Machine-learning estimates, not calculations

P6222 NbSi2(0001) on I4/mmm Ba2SnO4(001); ML-estimated r2SCAN+rVV10 (remark: this method failed a lab check: work of separation); work of separation: 1.2 J/m²
cubic FeCo(110) on top of cubic CdTe(110); ML-estimated r2SCAN+rVV10 (remark: this method failed a lab check: work of separation); work of separation: 1.5 J/m²
orthorhombic BiTi8O7(010) on top of β′-NbRu(101); ML-estimated r2SCAN+rVV10; work of separation: 3 J/m²
orthorhombic ZrGe2(010) on top of tetragonal MgAs4(100); ML-estimated r2SCAN+rVV10 (remark: this method failed a lab check: work of separation); work of separation: 1.6 J/m²